Surrogate-model predictions

When a defect pair of a Ga antisite on the As site and a substitutional Hf impurity at the Ga site (GaAs–HfGa) in cubic gallium monoarsenide is calculated with ML-estimated HSE06 (remark: shallow levels aren't counted), the donor level (+/0) above Ev is 0.16 eV.

When a defect pair of a substitutional Li impurity at the Hf site and a Mn interstitial defect (Li_{Hf}–Mn_{i}) in m-hafnium dioxide is calculated with ML-estimated HSE06 (remark: shallow levels aren't counted), the triple acceptor level (2−/3−) above Ev is 4.56 eV.

When a defect pair of a substitutional Cd impurity at the Hf site and a substitutional Y impurity at the Si site (CdHf–YSi) in hafnon (hafnium(IV) silicate) is calculated with estimated HSE06 (remark: shallow levels aren't counted), the donor level (+/0) above Ev is 0.65 eV.

When a defect pair of a substitutional Zr impurity at the Ca site and a Ni interstitial defect (Zr_{Ca}–Ni_{i}) in cubic calcium difluoride is calculated with ML-predicted HSE06 (remark: shallow levels aren't counted), the double acceptor level (−/2−) above Ev is 9.21 eV.

When a defect pair of a Fe interstitial defect and a Na interstitial defect (Fe_{i}–Na_{i}) in bixbyite indium sesquioxide is calculated with ML-estimated HSE06 (remark: shallow levels aren't counted), the transition level (4+/3+) above Ev is 0.45 eV.

When a defect pair of a substitutional Cd impurity at the Ga site and a substitutional Na impurity at the Ga site (CdGa–NaGa) in wurtzite gallium mononitride (P63mc, #186) is calculated with ML-estimated HSE06 (remark: shallow levels aren't counted), the triple acceptor level (2−/3−) above Ev is 1.93 eV.

We ran estimated HSE06 on a defect pair of a substitutional F impurity at the O site and an O self-interstitial (F_{O}–O_{i}) in alpha-aluminium oxide (R-3c, #167) (remark: shallow levels aren't counted) and found that its double donor level (2+/+) above Ev is 0.74 eV.

We ran ML-estimated HSE06 on a defect pair of a substitutional Al impurity at the Zr site and a Cu interstitial defect (Al_{Zr}–Cu_{i}) in ordered Hf0.5Zr0.5O2 (Pc, #7) (compositionally ordered alloy) (remark: shallow levels aren't counted) and found that its donor level (+/0) above Ev is 2.75 eV.

We ran ML-predicted HSE06 on a defect pair of a substitutional Ag impurity at the Si site and a Si self-interstitial (Ag_{Si}–Si_{i}) in beta-trisilicon tetranitride (remark: shallow levels aren't counted) and found that its donor level (+/0) above Ev is 1.33 eV.

When a defect pair of a substitutional Cl impurity at the O site and a Cr interstitial defect (Cl_{O}–Cr_{i}) in α-quartz germanium oxide is calculated with estimated HSE06 (remark: shallow levels aren't counted), the double donor level (2+/+) above Ev is 3.06 eV.

When a defect pair of a Cr interstitial defect and a Li interstitial defect (Cr_{i}–Li_{i}) in 3C-carborundum (F-43m, #216) is calculated with surrogate HSE06 (remark: shallow levels aren't counted), the triple donor level (3+/2+) above Ev is 0.49 eV.

When a defect pair of a substitutional C impurity at the O site and a Na interstitial defect (C_{O}–Na_{i}) in zincite (zinc monoxide) is calculated with ML-estimated HSE06 (remark: shallow levels aren't counted), the transition level (3+/+) above Ev is 0.4 eV.